Surrogate-model predictions

Migration of the boron interstitial in GeO2 (P3_121, trigonal) (α-quartz, q=0) was studied in ML-predicted hybrid DFT (HSE06), where its migration barrier equals 2.12 eV. Within ML-DFT (r2SCAN), migration of the iron interstitial in SiC (P6_3mc, hexagonal) (4H, q=+1) is found to have a migration barrier of 2.35 eV. Migration of the selenium interstitial in ZrO2 (P4_2/nmc, tetragonal) (tetragonal, q=-2) was studied in ML-predicted hybrid DFT (HSE06), where its migration barrier equals 1.27 eV. Migration of the arsenic interstitial in Sc2O3 (Ia-3, cubic) (bixbyite, q=-1) was studied in surrogate DFT (r2SCAN), where its migration barrier equals 1.27 eV. Within ML-predicted hybrid DFT (HSE06), migration of the tungsten interstitial in SnO2 (P4_2/mnm, tetragonal) (rutile, q=+4) is found to have a migration barrier of 1.6 eV. Within ML-estimated DFT (r2SCAN), migration of the titanium interstitial in Ge (Fd-3m, cubic) (diamond-cubic, q=0) is found to have a migration barrier of 1.2 eV. Migration of the rhenium interstitial in HfO2 (P2_1/c, monoclinic) (monoclinic, q=+2) was studied in surrogate hybrid DFT (HSE06), where its migration barrier equals 3.27 eV. Within ML-estimated DFT (r2SCAN), Si migration by the interstitial mechanism in YOF (R-3m) (rhombohedral, charge +4) is found to have a migration barrier of 2.17 eV. Migration of the bismuth interstitial in YF3 (Pnma, orthorhombic) (orthorhombic, q=+5) was studied in ML-estimated DFT (r2SCAN), where its migration barrier equals 2.53 eV. Diffusion of gallium-site scandium via gallium vacancies in GaSb (F-43m, cubic) (zinc-blende, q=+3) was studied in estimated DFT (r2SCAN), where its migration barrier equals 1.68 eV. Diffusion of oxygen-site nitrogen via oxygen vacancies in In2O3 (Ia-3, cubic) (bixbyite, q=+3) was studied in ML-predicted DFT (r2SCAN), where its migration barrier equals 1.45 eV. Within surrogate DFT (r2SCAN), diffusion of molybdenum-site chlorine via molybdenum vacancies in Mo (Im-3m, cubic) (bcc) is found to have a migration barrier of 1.41 eV. Within ML-estimated hybrid DFT (HSE06), diffusion of silicon-site bromine via silicon vacancies in Si (Fd-3m, cubic) (diamond-cubic, q=+1) is found to have a migration barrier of 1.75 eV. Br migration by the vacancy mechanism in HfSiO4 (I41/amd) (zircon-type, on O's site, paired with a vacancy of O, charge +3) was studied in surrogate DFT (r2SCAN), where its migration barrier equals 3.09 eV. Within ML-hybrid DFT (HSE06), migration of the titanium interstitial in ZnS (F-43m, cubic) (zinc-blende, q=+1) is found to have a migration barrier of 1.34 eV. Diffusion of oxygen-site silicon via oxygen vacancies in La2O3 (P-3m1, trigonal) (hexagonal, q=+2) was studied in surrogate DFT (r2SCAN), where its migration barrier equals 1.64 eV. Within surrogate DFT (r2SCAN), migration of the tungsten interstitial in Y3Al5O12 (Ia-3d, cubic) (garnet, q=+2) is found to have a migration barrier of 1.34 eV. Sc migration by the interstitial mechanism in C (Fd-3m) (diamond-cubic, charge +1) was studied in ML-DFT (r2SCAN), where its migration barrier equals 2.61 eV. Diffusion of nitrogen-site iodine via nitrogen vacancies in BN (P6_3/mmc, hexagonal) (hexagonal, q=+1) was studied in surrogate DFT (r2SCAN), where its migration barrier equals 5.77 eV. Within ML-predicted DFT (r2SCAN), S migration by the interstitial mechanism in WSe2 (P63/mmc) (bulk 2H, charge +2) is found to have a migration barrier of 1.17 eV. Within surrogate hybrid DFT (HSE06), migration of the iron interstitial in GaN (P6_3mc, hexagonal) (wurtzite, q=0) is found to have a migration barrier of 0.88 eV. Migration of the titanium interstitial in ZnO (P6_3mc, hexagonal) (wurtzite, q=+1) was studied in ML-predicted DFT (r2SCAN), where its migration barrier equals 1.06 eV. Ge migration by the interstitial mechanism in SnO (P4/nmm) (tetragonal, charge +4) was studied in ML-estimated DFT (r2SCAN), where its migration barrier equals 1.14 eV. Migration of the fluorine interstitial in TiO2 (P4_2/mnm, tetragonal) (rutile, q=+1) was studied in estimated DFT (r2SCAN), where its migration barrier equals 1.58 eV. Vanadium migration by the interstitial mechanism in CdTe (F-43m) (zinc-blende, charge 0) was studied in estimated hybrid DFT (HSE06), where its migration barrier equals 0.81 eV. Migration of the ruthenium interstitial in MoS2 (P6_3/mmc, hexagonal) (bulk 2H, q=0) was studied in ML-estimated DFT (r2SCAN), where its migration barrier equals 1.38 eV. Within ML-DFT (r2SCAN), diffusion of cobalt-site sodium via cobalt vacancies in CoSi2 (Fm-3m, cubic) (fluorite-type) is found to have a migration barrier of 2.85 eV. Within ML-hybrid DFT (HSE06), Ag migration by the interstitial mechanism in MgO (Fm-3m) (rock-salt, charge +2) is found to have a migration barrier of 0.93 eV. Within surrogate hybrid DFT (HSE06), migration of the aluminum interstitial in InGaAs2 (P-4m2, tetragonal) (ordered zinc-blende, q=+1) is found to have a migration barrier of 0.94 eV. Migration of the rhenium interstitial in SrTiO3 (I4/mcm, tetragonal) (tetragonal, q=+2) was studied in ML-estimated DFT (r2SCAN), where its migration barrier equals 2.05 eV. Within ML-predicted DFT (r2SCAN), migration of the bromine interstitial in BeO (P6_3mc, hexagonal) (wurtzite, q=+1) is found to have a migration barrier of 1.68 eV. Diffusion of aluminum-site copper via aluminum vacancies in Al2O3 (R-3c, rhombohedral) (corundum, q=-4) was studied in surrogate DFT (r2SCAN), where its migration barrier equals 2.33 eV.